## Mg4N8TaTi3 in R-3m, No. 166
ML-DFT (r2SCAN) results
phonon-limited resistivity at 300 K: 44.5 μΩ cm

## In2SrZn in Cmcm, No. 63
ML-PBEsol+SOC results
phonon-limited resistivity at 300 K: 26.9 μΩ cm

## O6PdRbTe in P312, No. 149
ML-DFT (r2SCAN) results
phonon-limited resistivity at 300 K: 105 μΩ cm

## NSiTa3 in Cmcm, No. 63
ML-DFT (r2SCAN) results
phonon-limited resistivity at 300 K: 40.9 μΩ cm

## BaPd4Se6 in P4/mmm, No. 123
ML-DFT (r2SCAN) results
phonon-limited resistivity at 300 K: 79 μΩ cm

## Co2Fe21Rh in P2/m, No. 10
ML-DFT-PBEsol results
phonon-limited resistivity at 300 K: 10.0 μΩ cm

## CuSiSr in P63/mmc, No. 194
ML-DFT (r2SCAN) results
phonon-limited resistivity at 300 K: 23.0 μΩ cm

## AuNi19Si2 in P4/nmm, No. 129
ML-PBEsol+SOC results
phonon-limited resistivity at 300 K: 10.5 μΩ cm

## Hf2NbPd in P4/mmm, No. 123
ML-DFT-PBEsol results
phonon-limited resistivity at 300 K: 24.4 μΩ cm

## MgPdZn in Cmcm, No. 63
ML-DFT (r2SCAN) results
phonon-limited resistivity at 300 K: 7.9 μΩ cm

## Cu4Ge8Lu in I-43d, No. 220
ML-DFT (r2SCAN) results
phonon-limited resistivity at 300 K: 56 μΩ cm

## AuHf4Pd in Cmmm, No. 65
ML-DFT-PBEsol results
phonon-limited resistivity at 300 K: 25.5 μΩ cm

## Sr5Ca2Zn in Pmmn
ML-DFT (r2SCAN) results
phonon-limited resistivity at 300 K: 44.0 μΩ cm

## Ba2GePt2 in Cm, No. 8
ML-DFT (r2SCAN) results
phonon-limited resistivity at 300 K: 95 μΩ cm

## BiIn2Sc5 in I4/mcm, No. 140
ML-PBEsol+SOC results
phonon-limited resistivity at 300 K: 102 μΩ cm

## Ag3Mg2Rh in P63/mmc, No. 194
ML-DFT-PBEsol results
phonon-limited resistivity at 300 K: 11.0 μΩ cm

## ZrCu2Si2 in C2/m
ML-PBEsol+SOC results
phonon-limited resistivity at 300 K: 25.3 μΩ cm

## Ag18BaMg3SrZn3 in P-3c1, No. 165
ML-PBEsol+SOC results
phonon-limited resistivity at 300 K: 15.1 μΩ cm

## YIrB in Pbca
ML-DFT (r2SCAN) results
phonon-limited resistivity at 300 K: 92 μΩ cm

## AuInPr in P-62m, No. 189
ML-DFT (r2SCAN) results
phonon-limited resistivity at 300 K: 49 μΩ cm

## Ge5Ni3Y2 in Pmn21, No. 31
ML-DFT (r2SCAN) results
phonon-limited resistivity at 300 K: 38.5 μΩ cm

## B10Hf2Pt18Zn3 in R3m, No. 160
ML-DFT (r2SCAN) results
phonon-limited resistivity at 300 K: 54 μΩ cm

## BiMnZn2 in Fm-3m, No. 225
ML-DFT-PBEsol results
phonon-limited resistivity at 300 K: 34.2 μΩ cm

## Ag2AlHf2Rh in I41/a, No. 88
ML-PBEsol+SOC results
phonon-limited resistivity at 300 K: 66 μΩ cm

## Pb2Zr in Fddd, No. 70
ML-DFT (r2SCAN) results
phonon-limited resistivity at 300 K: 28.8 μΩ cm

## AlBe4Cu in P-3m1, No. 164
ML-DFT (r2SCAN) results
phonon-limited resistivity at 300 K: 7.7 μΩ cm

## IrNiPt in P-3m1, No. 164
ML-DFT-PBEsol results
phonon-limited resistivity at 300 K: 9.9 μΩ cm

## BaNSbSr3 in C2/c, No. 15
ML-DFT (r2SCAN) results
phonon-limited resistivity at 300 K: 84 μΩ cm

## Sc4NbNi17SnIr in Cm
ML-PBEsol+SOC results
phonon-limited resistivity at 300 K: 49 μΩ cm

## Sc4Ti4WRu6Ir in Fm-3m
ML-DFT (r2SCAN) results
phonon-limited resistivity at 300 K: 11.4 μΩ cm

## MgCoBi in F-43m
ML-DFT (r2SCAN) results
phonon-limited resistivity at 300 K: 32.4 μΩ cm

## CCoSi2WY2 in Cm, No. 8
ML-DFT (r2SCAN) results
phonon-limited resistivity at 300 K: 57 μΩ cm